Machine-learning estimates, not calculations

estimated r2SCAN+rVV10 run on L12 NbIr3(100) with a tetragonal CrO2(100) overlayer finished: W_sep = 2.9 J/m^2
estimated r2SCAN+rVV10 run on Pm-3n Nb3Sn(100) on Ia-3 In2O3(100) (remark: this method failed a lab check: work of separation) finished: W_sep = 3.57 J/m^2
estimated r2SCAN+rVV10 run on tetragonal ZnGeP2(100) with a TiO2(112) [I41/amd] overlayer finished: W_sep = 0.86 J/m^2
estimated r2SCAN+rVV10 run on trirutile ZnSb2O6(101) with a rhombohedral FeBO3(10-11) overlayer finished: W_sep = 1.34 J/m^2
estimated r2SCAN+rVV10 run on Cr(110) on Ti2N(110) (anti-rutile structure) (remark: this method has passed no lab check, and failed one on pairs that react) finished: W_sep = 3.26 J/m^2
estimated r2SCAN+rVV10 run on rock-salt LaBi(100) with a fcc Cu(110) overlayer finished: W_sep = 1.63 J/m^2
estimated r2SCAN+rVV10 run on antifluorite Rh2P(100) with a hexagonal LaGa2(10-12) overlayer finished: W_sep = 3.67 J/m^2
estimated r2SCAN+rVV10 run on cubic CdTe(110) with a cubic TiW(100) [bcc (100)] overlayer (remark: this method failed a lab check: work of separation) finished: W_sep = 1.82 J/m^2
estimated r2SCAN+rVV10 run on fluorite-type NiSi2(110) with a monoclinic Nb2Se(100) overlayer finished: W_sep = 1.93 J/m^2
estimated r2SCAN+rVV10 run on hexagonal Re(0001) with a cubic Co2MnSi(211) overlayer finished: W_sep = 4.71 J/m^2
estimated r2SCAN+rVV10 run on Pm-3m NbRh3(100) on I-42d CdGeAs2(101) (remark: this method failed a lab check: work of separation) finished: W_sep = 2.86 J/m^2
estimated r2SCAN+rVV10 run on Fm-3m GdSb(100) on P4132 Ta3Al2C(100) finished: W_sep = 2.67 J/m^2